Machine-learning estimates, not calculations

| crystal | symmetry | system | theory | remark | result |
|---|---|---|---|---|---|
| monoclinic hafnium oxide | P2_1/c, #14 | (Ni_i–Mn_i) defect complex | ML-estimated HSE06 hybrid DFT | - | complex binding energy for Mn_i (q = 0) + Ni_i (q = 0) → (Mn_i–Ni_i) (q = 0) (positive = bound) 0.48 eV |
| 4H-silicon carbide | P6_3mc, #186 | (Cl_C–Cd_C) defect complex | ML-HSE06 hybrid DFT | - | complex binding energy for Fermi energy at mid-gap (positive = bound) 2.3 eV |
| sapphire (alumina) | - | (O_i–V_Al) defect complex | ML-HSE06 hybrid DFT | shallow levels aren't counted | (+/0) CTL above the VBM 1.24 eV |
| Si (silicon) | - | (Co_Si–C_Si) defect complex | ML-predicted HSE06 hybrid DFT | - | complex binding energy for C_Si (q = 0) + Co_Si (q = -1) → (C_Si–Co_Si) (q = -1) (positive = bound) 0.57 eV |